Output of a DFT surrogate for known or invented materials:

Q: What does ML-DFT-r2SCAN give for Li2MgGa [F-43m]?
A: The formation energy is -0.2 eV/atom.

Task: estimate the ML-DFT-HSE06 result for In$_{\mathrm{Mg}}$ in tetragonal ordered Mg$_{0.5}$Cd$_{0.5}$Te [I$\bar{4}$2d] (remark: further charges may be stable).
Answer: transition level above valence band (+1/0) 2.1 eV

Task: estimate the ML-r2SCAN with HSE06 band edges result for Be$_{\mathrm{B}}$ in tetragonal Ag$_2$AlBSe$_4$ [I$\bar{4}$] (at the chemical potential limit most favorable to the defect) (remark: further charges may be stable).
Answer: formation energy with Fermi level in mid gap -0.3 eV

Q: What does ML-r2SCAN+U on a learned potential's paths give for Vac$_{\mathrm{Ni}}$ migration in monoclinic NiMoO$_4$ [P2/c] (ion charge: 2, path: the easiest)?
A: The migration barrier is 1.9 eV.